formula & space group & theory & electron DOS effective mass [mₑ] \\
\hline
TlY₂O₄Cl & Imm2 & ML-DFT-r2SCAN & 0.55 \\
ordered Ga₀.₅Al₀.₅AsO₄ & C2 & ML-DFT-r2SCAN & 0.51 \\
Cs₃Mg₂SnCl₉ & Amm2 & ML-r2SCAN+rVV10 & 1.78 \\
Pt₂CrBr₈ & Cm & ML-r2SCAN+U+rVV10 & 3.3 \\
Cs₃Cr₂H₉ & P6₃/mmc & ML-DFT-r2SCAN & 5.6 \\
TmOBr & P4/nmm & ML-r2SCAN+rVV10 & 1.32 \\
KTaCl₆ & R3̄ & ML-r2SCAN+rVV10 & 7.7 \\
C₂H₁₀F₁₀N₂As₂ & C2/c & ML-r2SCAN+rVV10 & 1.36 \\
KAgPdS5 & P21/m & ML-DFT-r2SCAN & 2.25 \\
MnVW₆Se₁₆ & Amm2 & ML-r2SCAN+rVV10 & 3.7 \\
PbGaVCl₆ & P312 & ML-r2SCAN+U & 4.0 \\
Tl₂Li₂US₄ & C2/m & ML-DFT-r2SCAN & 5.5 \\
Tl₂SrO₄ & Pnma & ML-DFT-r2SCAN & 0.204 \\
Li₃GeTe₃ & C2/c & ML-r2SCAN+rVV10 & 0.97 \\
Cs₂BaH₄ & I4̄2d & ML-DFT-r2SCAN & 1.52 \\
CsMoCl₆ & P1 & ML-r2SCAN+U+rVV10 & 4.6 \\
Cs₂RbLuAs₂ & Ibam & ML-r2SCAN+rVV10 & 0.34 \\
Na₂Zn₃SiP₄ & P2₁ & ML-DFT-r2SCAN & 0.64 \\
Au₂ScInO₄ & R3̄m & ML-r2SCAN+rVV10 & 0.49 \\
C₁₀H₁₁NO₄ & P1̄ & ML-r2SCAN+rVV10 & 7.2 \\
C₁₂H₈Au₂N₄ & C2 & ML-r2SCAN+rVV10 & 3.1 \\
Ca₃GeCl₈ & R3̄m & ML-r2SCAN+rVV10 & 1.75 \\
AgIn₄AlTe₈ & P4̄2m & ML-r2SCAN+rVV10 & 0.159 \\
MgZrV₃Co₂O₁₂ & P1̄ & ML-r2SCAN+U & 9.7 \\
Fe₃CuNi₂Rh₃O₁₂ & Ibca & ML-r2SCAN+U & 4.8 \\
Cs₅Se₃ & I4/m & ML-r2SCAN+rVV10 & 2.39 \\
Sr₃WSe₆ & R3̄ & ML-DFT-r2SCAN & 2.14 \\
KCeCl₅ & Pmmn & ML-r2SCAN+rVV10 & 33 \\
RhSiTe & Pbca & ML-r2SCAN+rVV10 & 1.21 \\
LiGaBr₃ & P2₁/m & ML-r2SCAN+rVV10 & 2.28 \\
C15H11ClCa & P-1 & ML-r2SCAN+rVV10 & 4.1 \\
Rb₂Cd₂Te₂S & C2/m & ML-r2SCAN+rVV10 & 0.245 \\